Machine-learning estimates, not calculations

surrogate HSE06 predicts that the Be_Zr-Ti_Zr pair in monoclinic ZrO2 in P21/c has a defect-pair binding energy for Be_Zr(+1) + Ti_Zr(+1) → Be_Zr–Ti_Zr(+2) of 0.35 eV.
ML-HSE06 gives Mo on the Hf site next to Sn on the Hf site in ferroelectric orthorhombic HfO2 (remark: shallow levels aren't counted) a ε(-2/-3) measured down from the conduction band edge of 1.27 eV.